ML estimates for real and hypothetical materials (not first-principles results):

| Formula | Space group | Case | Theory | Remark | Result |
|---|---|---|---|---|---|
| RhSnS | Pbca | interstitial Sn, in the growth that favours it most | ML-r2SCAN+rVV10 with HSE06 band edges | further charges may be stable | formation energy with Fermi level in mid gap 3.72 eV |
| Ca₃AlP₃ | Cmce, no. 64 | As dopant on a P site (As(P)), at the defect's most favorable μ limit | ML-r2SCAN with HSE06 band edges | further charges may be stable | formation energy with Fermi level in mid gap 0.15 eV |
| ZrTi₂Ni₄Sb₄ | I4̄2m, no. 121 | Zr-on-Ti antisite (Zr(Ti)), at the defect's most favorable μ limit | ML-r2SCAN with HSE06 band edges | further charges may be stable | formation energy with Fermi level in mid gap 0.05 eV |
| RbLuS₂ | R3̄m, no. 166 | interstitial H atom (Hᵢ), at the defect's most favorable μ limit | ML-r2SCAN+rVV10 with HSE06 band edges | further charges may be stable | formation energy with Fermi level in mid gap 1.84 eV |
| RbSm₂CuS₄ | Cmcm, no. 63 | Rb monovacancy (V(Rb)), at the defect's most favorable μ limit | ML-r2SCAN+rVV10 with HSE06 band edges | further charges may be stable | formation energy with Fermi level in mid gap 0.33 eV |
| CsSiAsTe | P6₃mc, no. 186 | Te-on-Si antisite (Te(Si)), at the defect's most favorable μ limit | ML-r2SCAN with HSE06 band edges | further charges may be stable | formation energy with Fermi level in mid gap 1.61 eV |
| Be2TeSe | P-4m2 | Te vacancy, in the growth that favours it most | ML-r2SCAN+rVV10 with HSE06 band edges | further charges may be stable | formation energy with Fermi level in mid gap 3.37 eV |
| YNbO4 | C2/c | Ti on Nb's site, in the growth that favours it most | ML-r2SCAN with HSE06 band edges | further charges may be stable | formation energy with Fermi level in mid gap -0.48 eV |
| CdHg2Se3 | Cc | Pb on Cd's site | an ML model of the study of a defect (r2SCAN+rVV10, against HSE06's band edges, with one trapped carrier's self-interaction removed) | further charges may be stable | defect's formation energy in mid-gap, under the growth that favours it 0.10 eV |
| SnMoO₅ | I4̄m2, no. 119 | Nb dopant on a Mo site (Nb(Mo)) | an ML model of the study of a defect (r2SCAN+rVV10, against HSE06's band edges, with one trapped carrier's self-interaction removed) | further charges may be stable | defect's formation energy in mid-gap, under the growth that favours it 2.16 eV |
| AlO | Imm2, no. 44 | interstitial H atom (Hᵢ) | an ML model of the study of a defect (r2SCAN, against HSE06's band edges) | further charges may be stable | defect's formation energy in mid-gap, under the growth that favours it 1.43 eV |
| Hf₂N₂S | Immm, no. 71 | C dopant on a N site (C(N)), at the defect's most favorable μ limit | ML-r2SCAN with HSE06 band edges | further charges may be stable | formation energy with Fermi level in mid gap 1.39 eV |